Estimated by a model fitted to DFT

Pbcn Mo2C(010) on P212121 Ag2GeO3(010) by ML-estimated r2SCAN+rVV10 (remark: this method failed a lab check: work of separation) → work of separation W_sep 2.86 J/m^2
RuAl (111) [Pm-3m]/Ni3Se2 (11-20) [R32] interface by ML-estimated r2SCAN+rVV10 → work of separation W_sep 4.16 J/m^2